Surrogate-model predictions

Within ML-r2SCAN+rVV10, tetragonal Hf2Ge(211) deposited on rhombohedral LiRhO2(10-14) (remark: this method failed a lab check: work of separation) is found to have an interface separation energy of 3.27 J/m2.

P42/nmc ZrO2(001) on I-42d CaGeN2(100) was studied in ML-r2SCAN+rVV10, where its interface separation energy equals 1.92 J/m2.

Within ML-r2SCAN+rVV10, c-BN(111)A deposited on rhombohedral IrF3(0001) is found to have an interface separation energy of 3.36 J/m2.

Ce(001) in contact with rock salt-type NbC(001) was studied in ML-r2SCAN+rVV10 (remark: this method has passed no lab check, and failed one on pairs that react), where its work of interfacial separation per unit area equals 2.37 J/m2.

Within ML-r2SCAN+rVV10, Pm-3m LaSn3(110) on P63/mmc Ru(0001) is found to have an interface separation energy of 2.75 J/m2.

trigonal Ge2Sb2Te5(0001) deposited on cubic SrF2(111) was studied in ML-r2SCAN+rVV10, where its interface separation energy equals 0.28 J/m2.

Pm-3m VTc(110) on R-3c GaF3(01-12) was studied in ML-r2SCAN+rVV10 (remark: this method failed a lab check: work of separation), where its interface separation energy equals 1.31 J/m2.

Within ML-r2SCAN+rVV10, hexagonal Nb2GaC(0001) deposited on trigonal Co2AlSi2(0001) is found to have an interface separation energy of 4.28 J/m2.

Within ML-r2SCAN+rVV10, rock-salt ThSe(100) deposited on stannite Cu2CdSnTe4(001) (remark: this method failed a lab check: work of separation) is found to have an interface separation energy of 1.19 J/m2.

P213 PtAl(111) on Pnma PtSi(100) was studied in ML-r2SCAN+rVV10, where its interface separation energy equals 3.59 J/m2.

tetragonal MnIr(112) deposited on cubic TiIr3(100) was studied in ML-r2SCAN+rVV10, where its interface separation energy equals 4.89 J/m2.

P6/mmm HfB2(10-11) on R-3c Ga2O3(0001) was studied in ML-r2SCAN+rVV10 (remark: this method failed a lab check: work of separation), where its interface separation energy equals 2.1 J/m2.